Wherever a method is named below, the value is a machine-learned estimate of what it would give, not a calculation or measurement. Some random noise has been added.

In the ML-r2SCAN description of Cu(001) bonded to Ta3N5(110) (pseudobrookite structure) with Cl at 8.0 atoms per nm² in between (remark: not checked against measurements), the impurity-modified work of separation is about 0.12 J/m².
The ML-r2SCAN functional places the impurity-modified work of separation for the TiN(001)/MnP-type PtSi(111) stack with F impurities at 3.0e14 cm⁻² between the layers (remark: not checked against measurements) at about 0.5 J/m².
The value we adopt for the ML-r2SCAN+rVV10 relaxed separation energy per unit area of Hf-ended orthorhombic perovskite-type SrHfO3(101) coated with W(110), with 3.0e14 C atoms per square centimetre at the boundary (remark: this method failed a lab check: a work of adhesion's change between two substrates) is 1.5 J/m².
For the relaxed interfacial work of separation of the Cu3Au(111)-on-C49-type TiSi2(111) interface carrying an amount of S equivalent to 0.62 ML (remark: this method has passed no lab check, and failed one on pairs that react), ML-r2SCAN+rVV10 yields about 0.8 J/m2.
At the ML-r2SCAN+rVV10 level, the interfacial work of separation (both surfaces relaxed, impurity retained by the one that binds it more strongly) for the RuAl(110)/spinel-type MgAl2O4(001) junction incorporating F at an areal density of 3.1 nm^-2 (remark: this method failed a lab check: a work of adhesion's change between two substrates) is 0.63 J/m².
Property: relaxed work of separation (impurity left on the energetically preferred surface); system: Cu3Au(111)/tetragonal zirconia-type ZrO2(101) with 4.4 atoms of Cl per square nanometre between film and substrate (remark: not checked against measurements); ML-r2SCAN value: 0.1 J/m².
[ML-r2SCAN] The relaxed film-substrate work of separation for a layer of Ru(0001) on a substrate of MgO(001) (rock salt structure) with an amount of B equivalent to 0.80 ML sandwiched between them (remark: not checked against measurements) is about 0.76 J/m².
With the ML-r2SCAN functional, the interfacial work of separation for the Ta(110)/Fe2P-type Pd2Si(10-11) junction incorporating 7.0e14 P atoms per square centimetre (remark: not checked against measurements) works out to about 1.7 J/m2.
Here the work of separation after relaxation for the Sn(100)/SnO(001) (litharge structure) interface with C at 1/4 monolayer coverage (remark: not checked against measurements) is given by ML-r2SCAN as 0.12 J/m².
Note that the ML-r2SCAN separation energy per unit area (after relaxation, impurity kept on the side that minimizes the energy) for TiAl(101) bonded to anti-CdI2-type Ta2C(01-12) with O at 3/4 monolayer coverage in between (remark: not checked against measurements) is 1.9 J/m².
Within ML-r2SCAN, the relaxed interfacial work of separation for TiN(001) bonded to ζ-Fe2N-type V2C(110) with O impurities at 3.7e14 cm⁻² in between (remark: not checked against measurements) comes to 1.3 J/m2.
Property: impurity-modified work of separation; system: the Zn(0001)/Ti-ended Mn5Si3-type Ti5Si3(10-11) boundary decorated with an amount of N equivalent to 0.81 ML (remark: this method has passed no lab check, and failed one on pairs that react); ML-r2SCAN+rVV10 value: 0.6 J/m².
For the relaxed film-substrate work of separation for the Au(001)/rock salt-type VC(001) interface after the addition of Mn at an areal density of 10.6 nm^-2 (remark: this method has passed no lab check, and failed one on pairs that react), the ML-r2SCAN+rVV10 value is 3.8 J/m2.
Going by ML-r2SCAN+rVV10, the work of separation (relaxed, with the impurity staying on whichever surface gives the lower energy) for Ni(001) on X2 oxyorthosilicate-type Y2SiO5(001) with F at a coverage of 0.62 ML where the two meet (remark: this method failed a lab check: a work of adhesion's change between two substrates) should be 1.3 J/m².
The ML-r2SCAN result for the work of separation (relaxed separated slabs minus the joined interface, per unit area, with the impurity on its preferred side) of a layer of RuAl(110) on a substrate of YB2(10-11) (aluminium diboride structure) with B at 2.1 atoms per nm² sandwiched between them (remark: not checked against measurements) is 3.3 J/m².
Turning to the TiAl(101)/TaN-ended ε-Fe2N-type Ta2N(11-21) junction incorporating O at an areal density of 5.9 nm^-2 (remark: this method has passed no lab check, and failed one on pairs that react), the ML-r2SCAN+rVV10 film-substrate work of separation (including relaxation, with the impurity remaining on the surface where it is more stable) amounts to 2.5 J/m2.
We consider K(110) on YB6(111) (calcium hexaboride structure) with 6.2 F atoms per square nanometre where the two meet (remark: this method has passed no lab check, and failed one on pairs that react), for which the ML-r2SCAN+rVV10 relaxed interfacial work of separation is 0.7 J/m².
The entry for CuAu(101) deposited over 12.9 atoms/nm² of C on TaB(111) (CrB structure) (remark: this method has passed no lab check, and failed one on pairs that react) records the ML-r2SCAN+rVV10 relaxed interfacial work of separation as 1.38 J/m².
